crystal  space group  system  functional  EA [eV]
Y₂TiO₅  Pnma  (210) slab, from the bulk band edges  ML-HSE  2.12
C₂₀H₂₂N₄O₆  P1̄  (011̄) slab, from the bulk band edges  ML-HSE  2.85
CuRuO₃  C2/m  (311) slab, from the bulk band edges  ML-r²SCAN  5.38
KAg₃Te₂  C2/m  (010) slab, from the bulk band edges  ML-r²SCAN+rVV10  3.85
Sc₂OS₂  P2₁/c  (100) slab, from the bulk band edges  ML-r²SCAN  3.12
K₃AsSe₄  Pnma  (001) slab, from the bulk band edges  ML-HSE  2.53
Ba2Sc2(B2O5)(BO3)2  P-1  (01-1) surface, from the bulk band edges  ML-r²SCAN  1.16
Cs₂SnSe₄  C2/m  (100) slab, from the bulk band edges  ML-r²SCAN+rVV10  2.81